Estimated by a model fitted to DFT

ML-estimated r2SCAN+rVV10 predicts that Sm2O2Te(103) on top of RbNdO2(10-14) has an interfacial work of separation of 0.84 J/m².
ML-estimated r2SCAN+rVV10 predicts that YbHg(100) on top of silver(111) has an interfacial work of separation of 2.22 J/m².
ML-estimated r2SCAN+rVV10 gives I41md TaAs(001) on Pbca HfO2(010) (remark: this method failed a lab check: work of separation) an interfacial work of separation of 2.81 J/m².
ML-estimated r2SCAN+rVV10 predicts that LuMg(111) on top of bismuth oxyfluoride (001) (remark: this method failed a lab check: work of separation) has an interfacial work of separation of 1.44 J/m².
ML-estimated r2SCAN+rVV10 predicts that I41/amd Mo2N(001) on P42/nmc HgI2(001) (remark: this method failed a lab check: work of separation) has an interfacial work of separation of 1.66 J/m².
ML-estimated r2SCAN+rVV10 predicts that LiGa(110) on top of sodium bromide (100) (remark: this method failed a lab check: work of separation) has an interfacial work of separation of 0.35 J/m².
ML-estimated r2SCAN+rVV10 gives δ-NbN(100) on top of Hf3Ge(100) an interfacial work of separation of 2.99 J/m².
ML-estimated r2SCAN+rVV10 gives CuMnAs(001) on top of Pd7Se2(10-1) an interfacial work of separation of 3.15 J/m².
ML-estimated r2SCAN+rVV10 predicts that Ce(001) on Li3PO4(110) (lithiophosphate structure) (remark: this method failed a lab check: a work of adhesion's change between two substrates) has an interfacial work of separation of 0.71 J/m².
ML-estimated r2SCAN+rVV10 predicts that strontium titanate (110) on top of zinc fluoride (100) has an interfacial work of separation of 1.99 J/m².
ML-estimated r2SCAN+rVV10 predicts that tantalum diantimonide (20-1) on top of titanium(10-11) has an interfacial work of separation of 2.97 J/m².
ML-estimated r2SCAN+rVV10 predicts that molybdenum diphosphide (010) on top of calcium metaantimonate (11-20) (remark: this method failed a lab check: work of separation) has an interfacial work of separation of 2.42 J/m².
ML-estimated r2SCAN+rVV10 predicts that Im-3m Nb(110) on Fd-3m ZnGa2O4(110) (remark: this method failed a lab check: work of separation) has an interfacial work of separation of 3.05 J/m².
ML-estimated r2SCAN+rVV10 gives Cr3C(011) on top of Ni3Sn4(100) an interfacial work of separation of 4.05 J/m².
ML-estimated r2SCAN+rVV10 gives zinc diphosphide (001) on top of tribarium silicate (001) an interfacial work of separation of 1.01 J/m².
ML-estimated r2SCAN+rVV10 predicts that Im-3m W(100) on R-3m B6As(01-12) (remark: this method failed a lab check: work of separation) has an interfacial work of separation of 4 J/m².
ML-estimated r2SCAN+rVV10 predicts that titanium diselenide (0001) on top of zinc orthostannate (101) [spinel (111)] (remark: this method failed a lab check: work of separation) has an interfacial work of separation of 0.64 J/m².
ML-estimated r2SCAN+rVV10 predicts that praseodymium hexaboride (111) on top of actinium oxychloride (001) (remark: this method failed a lab check: work of separation) has an interfacial work of separation of 0.37 J/m².
ML-estimated r2SCAN+rVV10 predicts that niobium disilicide (0001) on top of PdCoO2(01-15) has an interfacial work of separation of 3.41 J/m².
ML-estimated r2SCAN+rVV10 predicts that P21/m ZrTe3(001) on P-6m2 WN(0001) has an interfacial work of separation of 1.86 J/m².
ML-estimated r2SCAN+rVV10 gives hafnium diselenide (0001) on top of boron phosphide (110) an interfacial work of separation of 0.29 J/m².
ML-estimated r2SCAN+rVV10 gives Fm-3m HgPo(100) on Fm-3m InTe(111) an interfacial work of separation of 0.9 J/m².
ML-estimated r2SCAN+rVV10 predicts that β-W(100) on top of ScRh3(100) has an interfacial work of separation of 5.83 J/m².
ML-estimated r2SCAN+rVV10 predicts that hafnium pentatelluride (010) on top of Ti4O5(101) has an interfacial work of separation of 1.78 J/m².
ML-estimated r2SCAN+rVV10 gives Fd-3m LaPt2(110) on F-43m GaN(110) (remark: this method failed a lab check: work of separation) an interfacial work of separation of 2.22 J/m².
ML-estimated r2SCAN+rVV10 predicts that silicon diselenide (010) on top of calcium chloride (010) has an interfacial work of separation of 0.22 J/m².
ML-estimated r2SCAN+rVV10 gives indium niobate (110) on top of Ca2AsI(10-14) an interfacial work of separation of 1.09 J/m².
ML-estimated r2SCAN+rVV10 gives LiPd(10-10) on top of cadmium silicon arsenide (110) (remark: this method failed a lab check: work of separation) an interfacial work of separation of 1.98 J/m².
ML-estimated r2SCAN+rVV10 predicts that Pd13Te3(100) on top of TiRe(110) has an interfacial work of separation of 4.29 J/m².
ML-estimated r2SCAN+rVV10 gives nickel monosilicide (001) on top of titanium aluminide (101) an interfacial work of separation of 3.51 J/m².
ML-estimated r2SCAN+rVV10 predicts that Pd3Te2(010) on top of AgLaOS(102) (remark: this method failed a lab check: work of separation) has an interfacial work of separation of 1.05 J/m².
ML-estimated r2SCAN+rVV10 predicts that Fd-3m Bi2Sn2O7(110) on I-42d CuGaS2(110) has an interfacial work of separation of 0.71 J/m².